Estimates from a network trained on simulations for known or invented materials.

Within ML-r2SCAN+rVV10 with HSE06 band edges, the half-Heusler ThNiSn (110)/cubic CsHgF3 (110) interface is found to have a valence offset (film less substrate) of 1.99 eV.
Within ML-r2SCAN+rVV10 with HSE06 band edges, the cubic praseodymium nitride (100)/cubic bismuth orthosilicate (100) interface (remark: 4f levels left out) is found to have a valence offset (film less substrate) of 2.58 eV.